Estimates for ideal, clean interfaces

Calculations on Pnma Sb2S3(101) covered by I4/mmm K2MgH4(001) with ML-estimated r²SCAN+rVV10 yield a work of interfacial separation of 0.26 J m-2.
With ML-estimated r²SCAN+rVV10, we obtain for Ti2N(101) with a Sr(111) overlayer (remark: this method has passed no lab check, and failed one on pairs that react) a work of separation (WoS) of 1.48 J m-2.
Calculations on I4/mcm V5Si3(100) on P42/mnm MgSb2O6(100) with ML-estimated r²SCAN+rVV10 (remark: this method failed a lab check: work of separation) yield a work of interfacial separation of 3.97 J m-2.
Calculations on P21/m TaSe3(001) covered by Pnma Ni2Si(100) with ML-estimated r²SCAN+rVV10 yield a work of interfacial separation of 1.65 J m-2.
Calculations on I-42d CuGaSe2(101) covered by P63/mmc Ti(0001) with ML-estimated r²SCAN+rVV10 (remark: this method failed a lab check: work of separation) yield a work of interfacial separation of 2.66 J m-2.
Calculations on Fdd2 Ba3P4(100) covered by P-3m1 SrMg2N2(0001) with ML-estimated r²SCAN+rVV10 yield a work of interfacial separation of 0.88 J m-2.
Calculations on Cmcm Pd3Te2(010) covered by Pm-3m ScPd3(110) with ML-estimated r²SCAN+rVV10 yield a work of interfacial separation of 2.76 J m-2.
With ML-estimated r²SCAN+rVV10, we obtain for Pbcn V2C(010) on I4/mcm AgAuF4(101) (remark: this method failed a lab check: work of separation) a work of interfacial separation of 3.95 J m-2.
With ML-estimated r²SCAN+rVV10, we obtain for Im-3m Nb(111) on P21/c BaO2H2(001) (remark: this method failed a lab check: work of separation) a work of interfacial separation of 1.58 J m-2.
Calculations on β-silicon nitride-structured Si3N4(0001) with a Hf(0001) overlayer with ML-estimated r²SCAN+rVV10 (remark: this method failed its lab check) yield a work of separation (WoS) of 3.56 J m-2.
Calculations on P21/c Pt5Se4(001) covered by Pm-3m LaCd(100) with ML-estimated r²SCAN+rVV10 yield a work of interfacial separation of 3 J m-2.
With ML-estimated r²SCAN+rVV10, we obtain for F-43m GaN(110) covered by Pnma Bi2S3(100) a work of interfacial separation of 0.54 J m-2.
With ML-estimated r²SCAN+rVV10, we obtain for Fm-3m BaF2(110) covered by P21/m PbTi3O7(100) a work of interfacial separation of 0.48 J m-2.
With ML-estimated r²SCAN+rVV10, we obtain for Pnnm CaBr2(110) covered by Pmn21 Te2SO7(010) a work of interfacial separation of 0.29 J m-2.
With ML-estimated r²SCAN+rVV10, we obtain for Pm-3m ThRh3(100) covered by Pm-3m CoAl(100) a work of interfacial separation of 6.49 J m-2.
Calculations on Cmc21 Ag2GeS3(100) covered by P21/c NdCuS2(001) with ML-estimated r²SCAN+rVV10 yield a work of interfacial separation of 0.65 J m-2.